ML-r2SCAN gives Au5Sn7Ga8Tb3La3 [Cmmm] a shear-wave speed cs of 2.01 km/s. ML-r2SCAN gives Mg5Mn4Ge3Pd3Pt18 [C222] an atomization energy per atom of 5.11 eV atom⁻¹. ML-r2SCAN predicts that CaLaSi2 [Amm2] has an Im ε_inter at ħω = 3 eV of 14.0. ML-r2SCAN predicts that AgSbTeO6 (100) [P2_1/c] has an occupied surface-state level above the bulk VBM of 0.216 eV. ML-r2SCAN+rVV10 shifted to the HSE06 gap gives MgRb2S2 [Ibam] an energy at which direct absorption first reaches 10 per micrometre of 4.96 eV. ML-r2SCAN shifted to the HSE06 gap gives Mo2Cu4TiS10 [P-1] a long-wavelength birefringence of 0.43. ML-r2SCAN gives InAuSr4 [C2/c] a predicted band gap with SOC of 0.00 eV. ML-r2SCAN+rVV10 predicts that MnCdSe2 [I-42d] has a vibrational zero-point energy of 25.7 meV per atom. ML-r2SCAN+rVV10 gives GaAgO2 [I-42d] a vibrational Helmholtz energy A_vib at 50 K of 54.8 meV per atom. ML-r2SCAN+rVV10 predicts that Cd2Se9 [C2/c] has a Young's modulus of 24.7 GPa. ML-r2SCAN + SOC predicts that Te2P2O7 [P-1] has a linear spin-splitting coefficient of the conduction band of 0.0000 eV Å. ML-r2SCAN predicts that TaCoNiGe [Pmmm] has a Fermi velocity vF (rms) of 3.25 ×10⁵ m/s. ML-r2SCAN predicts that La5InGe6Pd2Pt10 [P-3m1] has a ρ × λ (worst axis) of 49.1 ×10⁻¹⁶ Ω m². ML-r2SCAN+U gives YFeO3 [Pnma] (at 300 K) a four-phonon scattering as a percentage of all scattering of heat-carrying phonons of 7.1. ML-r2SCAN gives Co3FeGe2 [P-3m1] (remark: probably metallic, and in good metals electrons carry most of the heat) a κL,min of 1.26 W/m·K. ML-r2SCAN predicts that In5PtNiLa [Imm2] has a shear-wave speed cs of 1.98 km/s. ML-r2SCAN predicts that Mg3B2N4 [Ibam] has a mean phonon frequency of 535 cm-1. ML-r2SCAN+rVV10 shifted to the HSE06 gap predicts that SmCsGeSe4 [P2_12_12_1] (remark: 4f levels left out) has a predicted onset energy in excess of the band gap Eg of 0.199 eV. ML-r2SCAN gives ordered Al0.5Ga0.5 [I4_1/amd] an absorptance averaged over the solar spectrum in the opaque limit of 9.8 %. ML-r2SCAN gives Re15PRh5C3 [P4mm] a ρλ of 13.9 ×10⁻¹⁶ Ω m². ML-r2SCAN predicts that Pd5In7Al9Ca7 [R3] has a spectral reflectance R(λ) at 550 nm of 59.0 %. ML-r2SCAN gives RuBaSb3 [I4mm] an Im ε_inter at ħω = 1 eV of 25.5. ML-r2SCAN+rVV10 shifted to the HSE06 gap predicts that PtAg2TiSe3S [P1] has an energy at which direct absorption first reaches 10 per micrometre of 1.54 eV. ML-r2SCAN+rVV10 shifted to the HSE06 gap gives Ta2O6S [P2_12_12] an Abbe number Vd of 13.9.